Surrogate-model predictions

a film of Ga (001) on tetragonal GeO2 (101) was studied in estimated r²SCAN+rVV10 (remark: this method failed a lab check: work of separation), where its work of separation equals 1.27 J/m². Within estimated r²SCAN+rVV10, Pm-3m FeRh(100) on Fm-3m NbN(100) is found to have a work of separation of 3.65 J/m². Within estimated r²SCAN+rVV10, Ni (001) on top of Ti-terminated Ti2SC (0001) (211 MAX type) (remark: this method has passed no lab check, and failed one on pairs that react) is found to have a work of separation of 5.14 J/m². Within estimated r²SCAN+rVV10, a film of Ir (111) on hexagonal CdS (11-20) (remark: this method failed a lab check: work of separation) is found to have a work of separation of 1.73 J/m². a film of tetragonal GeO2 (110) on Ge3N4 (10-10) was studied in estimated r²SCAN+rVV10, where its work of separation equals 1.16 J/m². a film of MoC (10-10) on LaOF (100) was studied in estimated r²SCAN+rVV10 (remark: this method failed a lab check: work of separation), where its work of separation equals 0.83 J/m². Within estimated r²SCAN+rVV10, a film of NdS2 (100) on cubic PbTiO3 (110) is found to have a work of separation of 1.23 J/m². Within estimated r²SCAN+rVV10, a film of Ti5Se4 (110) on TaAs2 (20-1) is found to have a work of separation of 1.68 J/m². a film of Ni3Si (110) on TiTc (110) was studied in estimated r²SCAN+rVV10, where its work of separation equals 4.89 J/m². Within estimated r²SCAN+rVV10, a film of LaCd (110) on tetragonal BaTiO3 (110) (remark: this method failed a lab check: work of separation) is found to have a work of separation of 2.33 J/m². Within estimated r²SCAN+rVV10, a film of CdF2 (111) on SnS2 (0001) is found to have a work of separation of 0.33 J/m². Ca (111) on top of Ta2Si (112) (CuAl2 type) was studied in estimated r²SCAN+rVV10 (remark: this method has passed no lab check, and failed one on pairs that react), where its work of separation equals 2.31 J/m². a film of ZnIn2Te4 (100) on FeSi (100) was studied in estimated r²SCAN+rVV10, where its work of separation equals 1.08 J/m². I-4 ZnIn2Se4(100) on P63/mmc CuScO2(11-20) was studied in estimated r²SCAN+rVV10, where its work of separation equals 0.6 J/m². P63/mmc Ta3AlC2(0001) on Fm-3m Pt(111) was studied in estimated r²SCAN+rVV10, where its work of separation equals 6.1 J/m². P4/mmm TiAlN2(001) [rock salt (100)] on Fm-3m YSb(100) was studied in estimated r²SCAN+rVV10, where its work of separation equals 1.14 J/m². Within estimated r²SCAN+rVV10, a film of TiAl3 (112) on NiS (10-11) is found to have a work of separation of 2.56 J/m². Within estimated r²SCAN+rVV10, a film of Au (100) on CaTe (100) (remark: this method failed a lab check: work of separation) is found to have a work of separation of 1.05 J/m². a film of ZrSi2 (010) on Co2AlSi2 (01-11) was studied in estimated r²SCAN+rVV10, where its work of separation equals 3.18 J/m². Within estimated r²SCAN+rVV10, a film of NbGe2 (0001) on SrGa4 (103) is found to have a work of separation of 1.98 J/m². Within estimated r²SCAN+rVV10, a film of SiO2 (110) [I-42d] on ScNbO4 (010) is found to have a work of separation of 2.57 J/m². Within estimated r²SCAN+rVV10, P63/mmc TiSe(10-10) on Immm Rb2PtS2(013) (remark: this method failed a lab check: work of separation) is found to have a work of separation of 0.53 J/m². Within estimated r²SCAN+rVV10, I4/mcm Ba3SiO5(112) on I-42m Cu2ZnGeS4(110) is found to have a work of separation of 0.89 J/m². a film of ScS (100) on La2Sn2O7 (100) was studied in estimated r²SCAN+rVV10 (remark: this method failed a lab check: work of separation), where its work of separation equals 3.06 J/m². a film of Ti (10-11) on Ti2GaN (0001) was studied in estimated r²SCAN+rVV10, where its work of separation equals 4.55 J/m². Within estimated r²SCAN+rVV10, a film of Cr3C (011) on Ru (10-11) is found to have a work of separation of 5.8 J/m². a film of MgTe (10-10) on RbErO2 (10-14) was studied in estimated r²SCAN+rVV10, where its work of separation equals 0.76 J/m². Cmcm HfSi2(010) on Pnma Co2Si(100) was studied in estimated r²SCAN+rVV10, where its work of separation equals 5.55 J/m². Within estimated r²SCAN+rVV10, a film of Co2AlSi2 (0001) on Zr3Al3C5 (0001) is found to have a work of separation of 2.47 J/m². a film of YbIn (110) on InVO4 (011) was studied in estimated r²SCAN+rVV10 (remark: this method failed a lab check: work of separation), where its work of separation equals 2.16 J/m². R-3c Zr3O(11-23) on P63/mmc Be(0001) was studied in estimated r²SCAN+rVV10, where its work of separation equals 3.54 J/m². a film of HgCdO2 (11-1) on BiO2 (11-1) was studied in estimated r²SCAN+rVV10, where its work of separation equals 0.74 J/m².